# Estimates from a network trained on simulations

| Compound | Method | Interface dipole potential [eV] |
|---|---|---|
| platinum(111) deposited on copper indium diselenide (110) | ML-r²SCAN+rVV10 | 1.12 |
| zinc selenide (110) deposited on platinum(II) sulfide (110) | ML-r²SCAN+rVV10 | -0.36 |
| nickel antimonide (10-10) deposited on hexagonal molybdenum disulfide (0001) | ML-r²SCAN+rVV10 | -0.17 |
| c-BN(110) deposited on Ba3W2O9(11-20) | ML-r²SCAN+rVV10 | 2.49 |
| lead sulfide (100) deposited on In5Cl9(01-12) | ML-r²SCAN+rVV10 | -0.27 |
| actinium chloride (10-10) deposited on gallium arsenide (110) | ML-r²SCAN+rVV10 | -0.04 |
| P63/mmc Ti3AlC2(0001) on P-3m1 Mg3Sb2(0001) | ML-r²SCAN+rVV10 | 2.12 |
| hexagonal lanthanum(0001) deposited on Te3SeO8(001) | ML-r²SCAN+rVV10 | -0.79 |
| copper niobium selenide (100) deposited on rubidium chloride (100) | ML-r²SCAN+rVV10 | 0.64 |
| AlGaN2(100) [wurtzite (11-20)] deposited on yttrium scandate (001) | ML-r²SCAN+rVV10 | 1.05 |
| YAG(110) deposited on zirconium disulfide (0001) | ML-r²SCAN+rVV10 | -0.49 |
| Nb5Se4(110) deposited on In4Sn3O12(001) | ML-r²SCAN+rVV10 | -1.19 |
| AgScO2(0001) deposited on Ga2AsP(112) [zincblende (110)] | ML-r²SCAN+rVV10 | -1.49 |
| thulium oxysulfide (0001) deposited on antimony selenide (100) | ML-r²SCAN+rVV10 | 0.06 |
| Fm-3m Cu(100) on I-43d Bi4Ge3O12(100) | ML-r²SCAN+rVV10 | -0.65 |
| cadmium telluride (110) deposited on lanthanum oxychloride (101), lattice match 3 | ML-r²SCAN+rVV10 | 0.34 |
| dinickel silicide (001) deposited on CaIn2P2(0001) | ML-r²SCAN+rVV10 | 0.22 |
| tin selenide (010) [Cmcm] deposited on calcium orthostannate (010) | ML-r²SCAN+rVV10 | 0.77 |
| Bi2TeO5(100) deposited on barium stannate (100) | ML-r²SCAN+rVV10 | -0.14 |
| Fm-3m AgBr(100) on Pnma YF3(010) | ML-r²SCAN+rVV10 | -0.10 |
| ErAuSn(100) deposited on rhombohedral copper aluminum oxide (11-20) | ML-r²SCAN+rVV10 | 0.49 |
| yttrium disilicate (110) deposited on cubic carbon(110), lattice match 2 | ML-r²SCAN+rVV10 | -1.49 |
| Fd-3m Si(100) on I-42d CuGaSe2(101) | ML-r²SCAN+rVV10 | 0.09 |
| Fm-3m Na2Se(111) on Fm-3m Cs2PtCl6(111) | ML-r²SCAN+rVV10 | -0.80 |
| cubic strontium zirconate (100) deposited on strontium stannate (010) | ML-r²SCAN+rVV10 | -0.56 |
| PdCoO2(01-12) deposited on boron arsenate (100) | ML-r²SCAN+rVV10 | -0.87 |
| potassium magnesium fluoride (100) deposited on CuBSe2(101) | ML-r²SCAN+rVV10 | -0.70 |
| gallium(111) deposited on zinc silicon arsenide (100) | ML-r²SCAN+rVV10 | -0.37 |
| potassium magnesium fluoride (100) deposited on silver thioarsenite (11-20) | ML-r²SCAN+rVV10 | -0.49 |
| calcium orthostannate (101) deposited on dicesium trisulfide (010) | ML-r²SCAN+rVV10 | 1.17 |
| Co2MnSi(111) deposited on indium monosulfide (010) | ML-r²SCAN+rVV10 | -1.93 |
| PtCoO2(01-12) deposited on hexagonal molybdenum disulfide (0001) | ML-r²SCAN+rVV10 | 0.20 |